# ML estimates

1. TbN(100)/cubic GaN(100): ML-r²SCAN+rVV10 with HSE06 band edges (remark: 4f levels left out) VBM of TbN relative to GaN 1.00 eV
2. P63mc CdS(10-10) on P42/nmc ZrO2(101): ML-r²SCAN+rVV10 with HSE06 band edges VBM of CdS relative to ZrO2 1.93 eV
3. KBr(100)/GeSb2Te4(0001): ML-r²SCAN+rVV10 with HSE06 band edges VBM of KBr relative to GeSb2Te4 -2.09 eV
4. C2/m As2Te3(001) on Pnma TaVO5(100): ML-r²SCAN+rVV10 with HSE06 band edges VBM of As2Te3 relative to TaVO5 3.35 eV